Estimates, from a fitted model

ML-estimated coefficient of thermal conductivity [W/m·K]:
Al2F5 is 9
Au9C4 (P-43m) is 17
K0.37Ag0.63Cl is 0.45
K4PtCl6 is 0.77
CsFe2Cl5 is 0.9
RbAlS2 is 1.7
Cu1.8Ag0.001I0.199 is 48
KZnBi is 2.1
YLuAg2F8 is 1.2
YbNi is 24
CaSbSeCl2 is 1.0
Er2Lu2Dy2Ti6O21 is 1.5
Cu0.75Ag0.2InTe1.9Se0.1 is 1.7
EuPr2Se4 is 1.1
CuTlTe is 0.73
CaInP (P21/c) is 4.8
TbSe3 is 10
CoAsO3 is 3.8
MgZrO3 is 7.3
HfBr4 is 0.9
CrAs2 is 6.4
Sc0.92In0.08NbO4 is 3.3
MgGaGeP3 is 10
LiBiTe2 is 0.70